These calculated values have been blurred a little, so none is exact.

Here the energy at the top of the highest solute-atom jump for Mg migration by the vacancy mechanism in Al (Fm-3m, fcc, on Al's site, paired with a vacancy of Al) is given by approximate r2SCAN as about 0.33 eV.
The short answer is that the approximate HSE06 trap depth Ec − Et (5+/3+) for the complex formed by a F interstitial defect and O-site S (F_{i}–S_{O}) in m-hafnium dioxide (remark: S_O–F_i(+5) can rearrange into a lower defect; the host may rearrange around S_O–F_i(+5); S_O–F_i(+5) may not be converged; S_O–F_i(+3) can rearrange into a lower defect; S_O–F_i can rearrange into a lower defect; the host may rearrange around S_O–F_i(+3)) is 3.96 eV.
When the complex formed by a substitutional Ge dopant and a substitutional Be dopant (Ge_{C}–Be_{C}) in diamond (carbon) is treated with approximate HSE06, the trap level Et − Ev (-/2-) is 4.5 eV.
Estimated binding energy Eb (neutral pair from neutral constituents, energy released on pairing) for the complex formed by an O vacancy and Si-site P (V_{O}–P_{Si}) in alpha-quartz silicon(IV) oxide (P3221) (approximate HSE06): about 1.38 eV.
The approximate HSE06 binding energy Eb (neutral pair from neutral constituents, energy released on pairing) for the complex formed by Zr-site La and Hf-site Al (La_{Zr}–Al_{Hf}) in ordered Hf0.5Zr0.5O2 (Pc, long-range-ordered alloy) (remark: Al_Hf–La_Zr(0) can rearrange into a lower defect; the host may rearrange around Al_Hf–La_Zr(0); Al_Hf–La_Zr can rearrange into a lower defect) is about 1.60 eV.
Here the trap depth Ec − Et (+/0) for Ga on Al's site next to Zn on Al's site in wurtzite AlN (P63mc) is given by approximate HSE06 as about 6.00 eV.
Density functional theory with approximate HSE06 puts the binding energy Eb (Mn_{Ga}[-] + Li_{i}[+] → (Mn_{Ga}–Li_{i})[0], energy released on pairing) for the complex formed by a Li interstitial defect and Ga-site Mn (Li_{i}–Mn_{Ga}) in gallium mononitride (GaN) at about 1.02 eV.
Note on O as an interstitial at the interface of Ge on Si(110) (1.59×10¹⁴ per cm²): interfacial segregation energy (Ge bulk reference) with approximate r2SCAN is about -1.56 eV.
At the approximate PBE0 level, the trap level Et − Ev (0/2-) for Si on La's site next to Zr on La's site in hexagonal La2O3 (P-3m1) (remark: the host may rearrange around Si_La–Zr_La(0); the host may rearrange around Si_La–Zr_La(-2)) is 5.15 eV.
According to approximate HSE06, the trap depth Ec − Et (2+/+) for the complex formed by an Al vacancy and O-site Cl (V_{Al}–Cl_{O}) in α-aluminium oxide (R-3c) (remark: Cl_O–v_Al(+2) can rearrange into a lower defect; Cl_O–v_Al can rearrange into a lower defect) equals 7.02 eV.
We consider the complex formed by In-site Sn and O-site N (Sn_{In}–N_{O}) in indium gallium zinc oxide (InGaZnO4) (P2/m, long-range-ordered alloy), for which the approximate r2SCAN trap level Et − Ev (+/0) is about 0.29 eV.
The impurity segregation energy (interface minus bulk Si0.5Ge0.5) that approximate r2SCAN assigns to Ga in place of Ge or Si at the interface of Si0.5Ge0.5 on Ge(001) (1.55×10¹⁴ per cm²) (remark: the alloy is an ordered stand-in) is -0.2 eV.
Q: What is the approximate r2SCAN Gibbs free energy of grain boundary segregation for Si-doped Ni at 750 K? A: about -0.3 eV.
Property: three-dimensional migration energy; system: migration of the W interstitial in cadmium(II) telluride (CdTe) (singly positive, unpaired electrons: 3) (remark: The search reached its limit of time before it had tried every likely hop, so a lower path is likelier than usual; If the spin changes on the way, to 5 unpaired electrons, the barrier in r2SCAN could be as low as 0.75 eV); approximate r2SCAN value: 0.97 eV.
System: As replacing Ge or Si at the interface between Si0.5Ge0.5 and the Si(110) substrate (1.19·10¹⁴ at./cm²) (remark: the alloy is an ordered stand-in); functional: approximate HSE06; relative solute energy in bulk Si0.5Ge0.5 (solute in bulk Si taken as zero): -0.08 eV.
This section concerns the In0.25Ga0.75N/GaN(0001) heterojunction with an interfacial Cl interstitial (2.85·10¹⁴ at./cm²), whose impurity segregation energy (interface minus bulk GaN) in approximate r2SCAN is -1.18 eV.
Based on approximate r²SCAN (VASP, on a learned potential's structure, mesh ang: 32), the segregation energy per point defect for a Σ = 5 (210) boundary in copper containing carbon in interstitial void 1 is estimated at -0.79 eV.
For migration of the P interstitial in calcium difluoride (CaF2) (Fm-3m, fluorite-type, net charge +5) (remark: 7 of the search's elastic bands or relaxations gave no result, which could hide a lower path; In r2SCAN a form with the displaced host atom further from the guest, or the host further rearranged, lies up to 0.1 eV below the lowest compact form; In r2SCAN the search met a form with two or more host atoms on other elements' sites, 2.6 eV under the path's top), we find the approximate r2SCAN three-dimensional migration energy to be 2.80 eV.
